At the ML-r2SCAN+rVV10 with HSE06 band edges level, the rhombohedral YOF(0001)/tetragonal HfSiO4(100) interface shows a valence offset (film less substrate) of 0.76 eV.

According to ML-r2SCAN+rVV10 with HSE06 band edges, the orthorhombic LaAsTe(100)/cubic MgO(100) interface has a valence offset (film less substrate) of 4.00 eV.

At the ML-r2SCAN+rVV10 with HSE06 band edges level, the cubic NaI(100)/orthorhombic InS(101) interface shows a valence offset (film less substrate) of -0.96 eV.

According to ML-r2SCAN+rVV10 with HSE06 band edges, the trigonal CaMg2Bi2(0001)/orthorhombic RuAl2(001) interface has a valence offset (film less substrate) of -0.20 eV.